Surrogate-model predictions

Compound	Method	Remark	Work of separation (WoS) [J/m^2]
film of tetragonal Ta₂Ni (110) on cubic Pd (111)	ML-r²SCAN+rVV10	-	5.64
film of cubic YPd₃ (111) on tetragonal BaZrN₂ (001)	ML-r²SCAN+rVV10	this method failed a lab check: work of separation	1.15
P-6m2 NbN(10-12) on I4/mmm Bi2O2Se(103)	ML-r²SCAN+rVV10	this method failed a lab check: work of separation	2.69
film of cubic LaMg (110) on tetragonal ZnSiAs₂ (110)	ML-r²SCAN+rVV10	this method failed a lab check: work of separation	2.15